A fitted model's guesses for possibly hypothetical materials (not calculations).

Bi2Ir2O7(111) (Fd-3m) on AlFeO3(10-12) (P6_3/mmc) was studied in ML-r²SCAN+rVV10 with HSE06 band edges (remark: this method failed a lab check), where its barrier height Φ_Bn equals 1.3 eV. Within ML-r²SCAN+rVV10 with HSE06 band edges, BaAg2(011) (Imma) on SrCO3(001) (Pnma) (remark: this method failed a lab check) is found to have a barrier height Φ_Bn of 1.1 eV. Within ML-r²SCAN+rVV10 with HSE06 band edges, Y3Ge5(010) (Fdd2) on ZnF2(100) (P4_2/mnm) (remark: this method failed a lab check) is found to have a barrier height Φ_Bn of 0.8 eV. TbHg(110) (Pm-3m) on HfSiO4(110) (I4_1/amd), fit 2 was studied in ML-r²SCAN+rVV10 with HSE06 band edges (remark: this method failed a lab check; 4f levels left out), where its barrier height Φ_Bn equals 1.9 eV. Within ML-r²SCAN+rVV10 with HSE06 band edges, NdSe(100) (Fm-3m) on CaSc2O4(001) (Pnma) (remark: this method failed a lab check; 4f levels left out) is found to have a barrier height Φ_Bn of 0.7 eV. Within ML-r²SCAN+rVV10 with HSE06 band edges, WTe2(001) (Pmn2_1) on Y2SiO5(10-1) (C2/c) (remark: this method failed a lab check) is found to have a barrier height Φ_Bn of 3.4 eV. Pm-3n Cr3Si(110) on Fm-3m CaSe(100) was studied in ML-r²SCAN+rVV10 with HSE06 band edges (remark: this method failed a lab check), where its barrier height Φ_Bn equals 0.5 eV. Within ML-r²SCAN+rVV10 with HSE06 band edges, Ru4Si3(010) (Pnma) on ZnS(0001)A (P6_3mc) [4H polytype] (remark: this method failed a lab check) is found to have a barrier height Φ_Bn of 1.7 eV.